Estimates from a network trained on simulations for known or invented materials (not first-principles results)

* Si0.8Al0.2S1.9 on Si: ML-r²SCAN with hybrid band edges (remark: a learned potential made the glass; this method failed a lab check) electron injection barrier 1.9 eV
* La in Al at 800 K: ML-r2SCAN free energy of grain boundary segregation -1.8 eV
* Al2O3 covered by Ag3Cr: ML-r2SCAN (remark: a learned potential made the glass; this method failed a lab check) EWF 4.1 eV
* FeYGe (101) [Pnma]: ML-RPBE nitrogen adsorption energy calculated with the RPBE functional -1.2 eV
* InAlAs (43.75% In)/InP heterostructure, pseudomorphic on InAs0.25P0.75(001): ML-HSE06 + spin-orbit coupling (remark: this method failed a lab check) VBO (In0.4375Al0.5625As relative to InP) 0.2 eV
* monolayer GaSe/Sb (0001): ML-r²SCAN+rVV10 with HSE06 band edges (remark: this method failed a lab check) Schottky barrier Φ_n 0.8 eV
* Mn2WV [P4/mmm]: ML-r2SCAN rigidity modulus 103 GPa
* Cu2SbSiSe3S [Cm], In on Si's site: ML-HSE06 (remark: further charges may be stable) ε(-1/0) − E_v 0.0 eV